According to ML-r2SCAN with hybrid band edges, a-Zn0.9Tb0.1O1.05 on a 4H-SiC substrate (remark: a learned potential made the glass; this method failed a lab check; 4f levels left out) has an electron barrier of -1.74 eV.

According to ML-r2SCAN with hybrid band edges, a-Ta0.9Si0.1O2.45 on a Si substrate (remark: a learned potential made the glass; this method failed a lab check) has an electron barrier of 0.63 eV.

At the ML-r²SCAN level, Sr6Y3Si6Sn3N17 in P-4m2 shows an electron effective mass of 0.74 electron masses.

According to ML-r²SCAN, Si18.7Ti14.7O66.7 glass (remark: a learned potential made the glass) has a formation energy of -2.94 eV/atom.